Estimates, from a fitted model

# ML-estimated lattice thermal conductivity [W/mK]; ML-estimated fusion temperature [K]; ML-estimated Debye temperature [K]; ML-estimated volume per atom [Å³/atom]
LaAsS 3.7 1900 320 24
SrTlSb 1.0 1200 164 33
CuIn0.8Al0.2Te2 3.6 1100 199 29
TmDyP 5.9 2000 276 24
PdK2O10 2.1 580 262 15.3
Si3P4Os 20 1700 507 16.3
CuS4I2 (P2/m) 1.3 520 150 28
Bi2Be2Eu 6.4 1300 213 24
IZnRu2 4.0 1300 194 19.5
SiSb2Cd 4.3 820 223 29
LaRu0.7728Rh0.0672Bi2.04 1.1 1400 173 27
CeCd0.665Mg0.035P2 2.8 1600 283 23
Ba5Al2Sb6 0.79 1400 190 37
BiCoTi 10 1500 320 18.0
Ni2LaSb3 2.7 1500 279 22
HfNiSb 4.4 1800 284 17.4
RuGe0.36Sb2Te0.64 1.7 1200 258 23
LaFe1.76Si0.04As2 3.4 1600 304 18.4
Pt0.99Rh0.01As2 (Pa-3) 18 1600 369 17.7
PbCoTa 6.7 1500 286 18.1
Ce0.91Ru0.2Fe3.8Sb11.97 1.5 1200 299 22
Co0.55Pb0.33Bi2.1Nb0.4Te3.6 0.57 930 162 30
CdZn2Mg2Se5 5.2 1400 235 25
Sm2NaBS5 0.9 1400 279 21